These calculated values have been blurred a little, so none is exact

{"formula": "wurtzite GaN", "case": "Fe_Ga-F_i complex", "xc": "approximate HSE06", "remark": "Fe_Ga–F_i(+1) can rearrange into a lower defect; Fe_Ga–F_i can rearrange into a lower defect", "ε(+1/0) − E_V [eV]": 0.3}
{"formula": "β-Ga2O3", "case": "Li substituting for Ga as a nearest neighbour of Zn on the Ga sublattice", "xc": "approximate HSE06", "location of ε(-1/-2) above the valence band edge [eV]": 1.75}
{"formula": "monoclinic ZrO2", "case": "Ge on Zr's site next to interstitial F", "xc": "approximate HSE06", "remark": "Ge_Zr–F_i(+2) can rearrange into a lower defect; Ge_Zr–F_i can rearrange into a lower defect; the host may rearrange around Ge_Zr–F_i(+2)", "energy of the +2/0 transition above the valence band top [eV]": 0.31}
{"formula": "diamond cubic Si", "sg": "Fd-3m", "case": "nearest-neighbor pair of a Mn_i interstitial and Au replacing a Si atom", "xc": "approximate HSE06", "transition level above valence band (+1/0) [eV]": 0.3}